Machine-learning estimates for real and hypothetical materials (not first-principles results):

Task: estimate the ML-r2SCAN+rVV10 result for Na2YSbSe4 [P2/m].
Answer: effective hole mass 0.60 m₀

Task: estimate the ML-r2SCAN+rVV10 result for monoclinic H15C18BrN4O6 [No. 14].
Answer: effective hole mass 8.9 m₀

Q: What does ML-r²SCAN give for tetragonal Fr2ScF5 [No. 123]?
A: The effective hole mass is 6.0 m₀.

Task: estimate the ML-r²SCAN result for tetragonal AgScCr2O8 [No. 119].
Answer: effective hole mass 3.02 m₀

Q: What does ML-r²SCAN give for monoclinic Na2Zn2TeO6 [No. 12]?
A: The effective hole mass is 4.4 m₀.

Q: What does ML-r2SCAN+rVV10 give for Fr4KRb3Pd4S8 [Cmc21]?
A: The effective hole mass is 6.0 m₀.

Task: estimate the ML-r²SCAN result for monoclinic Na4Li2SI2O [No. 9].
Answer: effective hole mass 4.8 m₀

Task: estimate the ML-r²SCAN result for Rb3Ca2H7 [I4/mmm].
Answer: effective hole mass 2.65 m₀

Task: estimate the ML-r2SCAN+rVV10 result for monoclinic Sr6Te3Se2S [No. 12].
Answer: effective hole mass 0.68 m₀

Task: estimate the ML-r2SCAN+rVV10 result for triclinic B4H12FeN10Ag4 [No. 2].
Answer: effective hole mass 4.3 m₀

Task: estimate the ML-r2SCAN+rVV10 result for trigonal UZr2Se6 [No. 162].
Answer: effective hole mass 1.39 m₀

Q: What does ML-r2SCAN+rVV10 give for monoclinic Li3LuBr6 [No. 5]?
A: The effective hole mass is 1.94 m₀.

Q: What does ML-r2SCAN+rVV10 give for rhombohedral AcOF [No. 166]?
A: The effective hole mass is 3.12 m₀.

Q: What does ML-r²SCAN give for tetragonal RbCa2V3O10 [No. 123]?
A: The effective hole mass is 3.6 m₀.

Task: estimate the ML-r²SCAN result for monoclinic Pb2SiO4 [No. 15].
Answer: effective hole mass 2.23 m₀

Q: What does ML-r2SCAN+rVV10 give for C22H26Cd2Br8O18 [P-1]?
A: The effective hole mass is 6.2 m₀.